In1 Ir1 O6 Sc1 (No. 163) by ML-r2SCAN+U → effective mass of a hole (m*h) 3 m0